# ML estimates for real and hypothetical materials (not calculations)

Task: estimate the ML-r²SCAN result for Ru2TiSn (Fm-3m).
Answer: maximum sphere-projected spin moment 0.4 μB

Q: What does ML-r²SCAN give for Zr9Mo4Pt (P6/mmm)?
A: The R(633 nm) is 61 %.

Task: estimate the ML-r²SCAN+U+rVV10 shifted to the HSE06 gap result for RbCsMnBr4 (P21/m).
Answer: νd 33

Q: What does ML-r²SCAN+rVV10 give for Y2HgS4 (Fd-3m)?
A: The atomization energy per atom with SOC is 4.8 eV/atom.